According to ML-r2SCAN+rVV10, MgHg2Se3 (space group Imm2) has an E-modulus of 38.4 GPa.
According to ML-r2SCAN meta-GGA, AcRh₂Ag₂ (space group No. 67) has an E-modulus of 94 GPa.
At the ML-r2SCAN meta-GGA level, SrNiPdSn₅ (space group No. 44) shows an E-modulus of 62 GPa.
At the ML-r2SCAN+rVV10 level, NaCdNb (space group Pnma) shows an E-modulus of 53 GPa.
According to ML-DFT (PBEsol), CsNa2Mo2PO10 (space group P-1) has an E-modulus of 39.4 GPa.
At the ML-r2SCAN meta-GGA level, Cs6OBr4 (space group R-3c) shows an E-modulus of 16.2 GPa.
According to ML-r2SCAN meta-GGA, Mg6RhAg2 (space group P-3m1) has an E-modulus of 71 GPa.
At the ML-r2SCAN meta-GGA level, AuNbS₄ (space group No. 85) shows an E-modulus of 37.5 GPa.
According to ML-r2SCAN meta-GGA, TaCo₂B (space group No. 14) has an E-modulus of 409 GPa.
According to ML-r2SCAN+rVV10, La₄V₂O (space group No. 139) has an E-modulus of 71 GPa.
According to ML-r2SCAN+rVV10, BaAcAlS₄ (space group No. 11) has an E-modulus of 55 GPa.
At the ML-r2SCAN meta-GGA level, Sr₂Zn₄Cu₂PdRh (space group No. 5) shows an E-modulus of 64 GPa.
According to ML-r2SCAN meta-GGA, UTi₂Sb (space group No. 131) has an E-modulus of 126 GPa.
At the ML-r2SCAN meta-GGA level, Nb₃Co₂Ru₂Sb₄ (space group No. 160) shows an E-modulus of 176 GPa.
At the ML-r2SCAN+rVV10 level, Li₂ScPaTe₄ (space group No. 10) shows an E-modulus of 62 GPa.
At the ML-r2SCAN meta-GGA level, Sc₄Bi₃Au (space group No. 139) shows an E-modulus of 83 GPa.